ML estimates.

We ran ML-RPBE on the (001) surface of Rh4MnVB2 (space group I4/mcm) and found that its *OH adsorption energy ΔE from RPBE is -0.5 eV. When the (111) surface of Zr2LiSb3 (space group P-4m2) is calculated with ML-BEEF-vdW, on RPBE's structures, the adsorption energy ΔE_H calculated with the BEEF-vdW functional is -0.2 eV. We ran ML-DFT-r2SCAN on a (001)-oriented TaSiAs surface (space group P4/nmm) and found that its energy of fluorine adsorption with the regularized-restored SCAN (r²SCAN) functional is 0.1 eV. We ran ML-DFT-r2SCAN on a (01$\bar{1}$5)-oriented Ac$_2$Ge$_2$Te surface (space group R$\bar{3}$m) and found that its energy of hydrogen adsorption with the regularized-restored SCAN (r²SCAN) functional is -0.2 eV. When a (11$\bar{2}$3)-oriented MoRh$_3$ surface (space group R$\bar{3}$m) is calculated with an ML model of the study of adsorption in HSE06+D4 (starting from r2SCAN's structures), the E$_{ads}$(H) from HSE06+D4 is -1.0 eV. We ran ML-RPBE on a (10$\bar{1}$1)-oriented Pd$_3$Te$_8$ surface (space group R$\bar{3}$) and found that its *OOH adsorption energy ΔE from RPBE is 4.2 eV. When a (010)-oriented Ga$_9$Cr$_2$SAs$_6$ surface (space group Imm2) is calculated with ML-DFT-r2SCAN, the ΔE_OH* (r2SCAN) is -0.4 eV. When a (01$\bar{1}$5)-oriented CaZr$_2$N$_2$ surface (space group R$\bar{3}$m) is calculated with ML-RPBE, the RPBE adsorption energy of N is -2.3 eV.